Surrogate-model predictions

At the surrogate DFT-HSE06 level, the Sc–N complex (Sc_{Ga}–N_{i}) in wurtzite GaN shows a binding energy for Sc_{Ga}^{0} + N_{i}^{-1} → (Sc_{Ga}–N_{i})^{-1} (energy cost of separating the pair) of 0.68 eV.